Estimated by a model fitted to DFT

Compound & Space group & System & Functional & Remark & Result \\
\hline
α-Al2O3 & - & C on O's site next to interstitial Cu & surrogate HSE06 & - & defect-pair binding energy for C_O(-2) + Cu_i(+1) → C_O–Cu_i(-1) 2.42 eV \\
HfZrO4 & Pc & one Ca atom in place of a host Hf atom as a nearest neighbour of a single Sc atom replacing Hf, an ordered alloy & ML-HSE06 & shallow levels aren't counted & energy of the +1/0 transition below the conduction band bottom 4.88 eV \\
monoclinic ZrO2 & P21/c & La_Zr-W_Zr pair & ML-estimated HSE06 & - & binding energy (attraction positive) for La_Zr(-1) + W_Zr(+1) → La_Zr–W_Zr(0) 0.42 eV \\
m-HfO2 & - & nearest-neighbour pair of Cd occupying one Hf site and interstitial Li & ML-HSE06 & - & binding energy (positive if they attract) (Fermi level at mid-gap) 1.03 eV \\
Si-I & - & H interstitial paired with interstitial K & estimated HSE06 & - & binding energy for E_F pinned at mid-gap 0.52 eV \\
fluorite CaF2 & - & single H interstitial as a nearest neighbour of W on the Ca sublattice & ML-HSE06 & - & binding energy (positive if they attract) (W_Ca(-2) + H_i(-1) → W_Ca–H_i(-3)) 0.21 eV \\
BN & - & Au_i^-1, zinc-blende & ML-predicted HSE06 & - & migration energy 2.16 eV \\
cubic GaAs & - & Li_Ga-Mn_i pair & ML-estimated HSE06 & - & association energy for Li_Ga(-2) + Mn_i(+2) → Li_Ga–Mn_i(0) 1.81 eV \\
2H-tungsten diselenide & P6$_{3}$/mmc & native tungsten interstitial paired with a vanadium interstitial & ML-estimated HSE06 & - & binding energy (vanadium$_{\mathrm{i}}^{+}$ + W$_{\mathrm{i}}^{0}$ → (vanadium$_{\mathrm{i}}$–W$_{\mathrm{i}}$)$^{+}$, positive means attraction) 1.24 eV \\
bixbyite Y2O3 & - & Fe atom occupying an Y site beside Al substituting for Y & ML-HSE06 & - & reaction energy gain for Al_Y(0) + Fe_Y(+1) → Al_Y–Fe_Y(+1) 0.51 eV \\
ZnO & P63mc & interstitially diffusing As in charge state -1, wurtzite & estimated r2SCAN & - & migration energy 1.12 eV \\
cuprite (Cu2O) & - & Al_Cu-P_O pair & ML-predicted HSE06 & - & binding energy (positive if they attract) (between neutral defects) 1.65 eV \\
rock-salt MgO & - & Nb substituting for Mg next to the H_i defect & surrogate HSE06 & - & energy gain upon Nb_Mg(+1) + H_i(-1) → Nb_Mg–H_i(0) 1.41 eV \\
wurtzite BeO & - & nearest-neighbor pair of W replacing a Be atom and Si substituting for Be & ML-estimated HSE06 & - & binding energy (positive if they attract) (Si_Be(-2) + W_Be(-1) → Si_Be–W_Be(-3)) 1.65 eV \\
wurtzite GaN & - & Mg on Ga's site next to a vacancy of N & estimated HSE06 & - & binding energy (positive if they attract) (Fermi level at mid-gap) 0.95 eV \\
bulk 2H-MoS2 & - & nearest-neighbour pair of I on the S sublattice and Cl occupying one S site & estimated HSE06 & shallow levels aren't counted & position of the +2/+1 level above the VBM 0.57 eV \\
In0.5Ga0.5As, with In and Ga in alternate (001) planes (the real alloy is mostly random) & - & complex of Mg in place of one Ga atom and a missing Ga atom & ML-predicted HSE06 & shallow levels aren't counted & location of ε(-1/-2) above the valence band edge 0.24 eV \\
GaSb & F-43m & Ti hopping via vacancies, zinc-blende, on Ga's site, paired with a vacancy of Ga, charge -1 & ML-estimated HSE06 & - & migration barrier 1.87 eV \\
ZB InP & - & substitutional Al on the In sublattice paired with a La_In substitution & estimated HSE06 & - & E_B (neutral) 0.06 eV \\
β-Ga2O3 & C2/m & Li_Ga-Co_i pair & ML-HSE06 & - & charge-neutral pair binding energy 6.35 eV \\
orthorhombic Si2N2O & - & one S atom in place of a host O atom paired with a single Cl atom replacing N at nearest-neighbour distance & estimated HSE06 & - & association energy for Cl_N(0) + S_O(0) → Cl_N–S_O(0) 0.49 eV \\
rutile SnO2 & P42/mnm & 1NN complex of the Ge_Sn substitutional defect with the O_i defect & estimated HSE06 & shallow levels aren't counted & 0/-2 level below the conduction band minimum 0.05 eV \\
SnO & - & W_int^+3, tetragonal & ML-predicted r2SCAN & - & diffusion barrier 1.28 eV \\
zinc-blende GaP & - & S occupying one P site as a nearest neighbour of In substituting for Ga & estimated HSE06 & - & binding energy associated with In_Ga(0) + S_P(+1) → In_Ga–S_P(+1) 0.1 eV \\